Rough figures, taken from calculations and perturbed at random

According to approximate HSE06, the Mg-on-Hf substitution next to Si occupying one Hf site in polar orthorhombic HfO2 has a position of the -2/-3 level above the VBM of 5.16 eV.